Machine-learning estimates, not calculations

Compound & Symmetry & Case & Functional & Result \\
\hline
hexagonal GaN & - & scandium–phosphorus complex (ScGa–PGa) & estimated HSE06 & binding energy (positive if they attract) (P_Ga(0) + Sc_Ga(0) → P_Ga–Sc_Ga(0)) 0.42 eV \\
4H-SiC & - & cobalt–phosphorus complex (Co$_\text{i}$–P$_\text{C}$) & ML-predicted HSE06 & binding energy (positive if they attract) (between neutral defects) 0.77 eV \\
HfO2 & Pca21 & Sn on Hf's site next to Zr on Hf's site & ML-HSE06 & binding energy (positive if they attract) (Sn_Hf(0) + Zr_Hf(0) → Sn_Hf–Zr_Hf(0)) 0 eV \\
alpha-Al2O3 & R-3c & Ca on Al's site next to Li on Al's site & ML-estimated HSE06 & binding energy (positive if they attract) (Ca_Al(+1) + Li_Al(+1) → Ca_Al–Li_Al(+2)) 1.16 eV \\